Estimates for ideal, clean interfaces

ZrC(100) [Fm-3m] covered by FeAl3Si2(001) [Pbcn] by ML-predicted r2SCAN+rVV10 => separation work 2.39 J/m²
KO(111) [Cmce] covered by Mg(0001) [P6_3/mmc] by ML-predicted r2SCAN+rVV10 (remark: this method failed a lab check: work of separation) => separation work 0.26 J/m²
P-3m1 Ho2O2Se(01-11) on Pnma BaCu2S2(001) by ML-predicted r2SCAN+rVV10 => separation work 1 J/m²
Rb2HgO2(001) [I4/mmm] covered by Cu3TaSe4(110) [P-43m] by ML-predicted r2SCAN+rVV10 => separation work 0.22 J/m²